Estimated by a model fitted to DFT

W migration by the interstitial mechanism in GaN in P63mc (wurtzite, charge +6) was studied in ML-r2SCAN, where its migration barrier equals 2.09 eV.
Within ML-predicted HSE06, the C–P complex (C_Hf–P_Hf) in monoclinic HfO2 (remark: shallow levels aren't counted) is found to have a (5-/3-) level relative to the valence band maximum of 5.25 eV.
Within estimated HSE06, a pair made of a C antisite on the Si site and vanadium at an interstitial site in 4H-SiC in P63mc (remark: shallow levels aren't counted) is found to have a (+/2+) level relative to the valence band maximum of 1.46 eV.
The Ga–La complex (Ga_Hf–La_Zr) in HfZrO4 in Pc (long-range-ordered alloy) was studied in ML-predicted HSE06, where its binding energy for (Ga_Hf-La_Zr)•• formed from Ga_Hf• + La_Zr• (energy released on pairing) equals 1.19 eV.
Within ML-predicted r2SCAN, interstitial Sn diffusion in rock salt MgO (neutral) is found to have a migration barrier of 0.69 eV.
Within surrogate HSE06, the Cu–Nb complex (Cu_Ga–Nb_Ga) in zinc blende GaAs in F-43m is found to have a binding energy for Fermi level in the middle of the gap (energy released on pairing) of 0.81 eV.
Hf on Al's site next to S on O's site in alpha-Al2O3 in R-3c was studied in ML-HSE06, where its binding energy for (Hf_Al-S_O)••• formed from Hf_Al• + S_O•• (energy released on pairing) equals -0.54 eV.
Within estimated HSE06, the C–H complex (C_O–H_i) in cuprite Cu2O is found to have a binding energy for Fermi level in the middle of the gap (energy released on pairing) of 1.33 eV.
Within ML-predicted r2SCAN, interstitial Ga diffusion in zinc blende ZnSe (+3 charge state) is found to have a migration barrier of 1.24 eV.
Within surrogate HSE06, the N–P complex (N_O–P_Zr) in m-ZrO2 (remark: shallow levels aren't counted) is found to have a (0/3+) level's depth below the conduction band minimum of 3.31 eV.
Within ML-HSE06, W on Ga's site next to interstitial K in CuAu-I ordered InGaAs2 in P-4m2 (an ordered alloy) (remark: shallow levels aren't counted) is found to have a (0/2+) level relative to the valence band maximum of 0.59 eV.
The S–Sr complex (S_C–Sr_C) in diamond (C) was studied in ML-HSE06 (remark: shallow levels aren't counted), where its (2-/-) level relative to the valence band maximum equals 5.15 eV.
Within ML-predicted HSE06, the Ca–Ni complex (Ca_Y–Ni_i) in cubic Y2O3 is found to have a binding energy for neutral pair from neutral constituents (energy released on pairing) of 3.13 eV.
The Al–Ge complex (Al_Ti–Ge_Ti) in antiferrodistortive SrTiO3 was studied in ML-predicted HSE06, where its binding energy for (Al_Ti-Ge_Ti)• formed from Al_Ti• + Ge_Ti× (energy released on pairing) equals 0.09 eV.
Within ML-predicted HSE06, Zn on Al's site next to a vacancy of Al in rhombohedral LaAlO3 in R-3c (remark: shallow levels aren't counted) is found to have a (-/0) level's depth below the conduction band minimum of 4.41 eV.
Within ML-HSE06, the Na–Li complex (Na_Al–Li_i) in w-AlN is found to have a binding energy for (Na_Al-Li_i)′ formed from Na_Al′′ + Li_i• (energy released on pairing) of 1.68 eV.
Within surrogate HSE06, the Ga–P complex (Ga_Si–P_O) in alpha-quartz SiO2 in P3221 is found to have a binding energy for (Ga_Si-P_O)′ formed from Ga_Si′ + P_O× (energy released on pairing) of 0.68 eV.
Within ML-estimated HSE06, F on Ge's site next to interstitial Cu in diamond-cubic Ge in Fd-3m is found to have a binding energy for (F_Ge-Cu_i)•• formed from F_Ge• + Cu_i• (energy released on pairing) of 0.6 eV.
The N–Ni complex (N_P–Ni_i) in cubic InP in F-43m was studied in ML-estimated HSE06 (remark: shallow levels aren't counted), where its (+/2+) level's depth below the conduction band minimum equals 1.17 eV.
Within ML-estimated HSE06, the C–Y complex (C_O–Y_Zr) in ZrSiO4 in I41/amd is found to have a binding energy for (C_O-Y_Zr)•• formed from C_O••• + Y_Zr′ (energy released on pairing) of 1.34 eV.
Within ML-estimated r2SCAN, Be migration by the interstitial mechanism in Sc2O3 in Ia-3 (bixbyite, charge +2) is found to have a migration barrier of 1.84 eV.
Ca on Zn's site next to Cd on In's site in InGaZnO4 in P2/m (an ordered alloy) was studied in estimated HSE06 (remark: shallow levels aren't counted), where its (0/+) level relative to the valence band maximum equals 0.15 eV.
Interstitial vanadium diffusion in wurtzite BeO (+5 charge state) was studied in ML-estimated HSE06, where its migration barrier equals 2.52 eV.
A pair made of substitutional As and vanadium at an interstitial site in diamond cubic Si was studied in estimated HSE06, where its binding energy for Fermi level in the middle of the gap (energy released on pairing) equals -0.24 eV.
Within ML-estimated HSE06, interstitial O next to interstitial Si in beta-Si3N4 in P63/m is found to have a binding energy for (O_i-Si_i)′′ formed from O_i′′ + Si_i× (energy released on pairing) of 1.21 eV.
The Ca–Ta complex (Ca_W–Ta_W) in 2H-WSe2 was studied in ML-HSE06 (remark: shallow levels aren't counted), where its (4-/3-) level relative to the valence band maximum equals 1.44 eV.
The Zr–K complex (Zr_In–K_i) in bixbyite In2O3 was studied in ML-estimated HSE06, where its binding energy for Fermi level at the conduction band minimum (energy released on pairing) equals -0.3 eV.
Within surrogate HSE06, Al on Ga's site next to Ta on Ga's site in beta-Ga2O3 in C2/m is found to have a binding energy for (Al_Ga-Ta_Ga)• formed from Al_Ga× + Ta_Ga• (energy released on pairing) of 0.02 eV.
La migration by the vacancy mechanism in CdTe in F-43m (zinc-blende, on Cd's site, paired with a vacancy of Cd, charge -1) was studied in ML-estimated r2SCAN, where its migration barrier equals 1.43 eV.
Within ML-predicted r2SCAN, the Na–vacancy pair moving on the Ga sublattice in zinc blende GaP (-5 charge state) is found to have a migration barrier of 2.13 eV.
Interstitial Ru diffusion in zinc blende BAs (+2 charge state) was studied in ML-estimated HSE06, where its migration barrier equals 2.59 eV.
The Li–Sb complex (Li_Sn–Sb_Sn) in rutile SnO2 was studied in ML-predicted HSE06, where its binding energy for neutral pair from neutral constituents (energy released on pairing) equals 2.71 eV.